Q: What does ML-r2SCAN with HSE06 band edges give for a Fe3Si contact on AlGaN2(10-10) (remark: this method failed a lab check)?
A: The n-type SBH is 1.80 eV.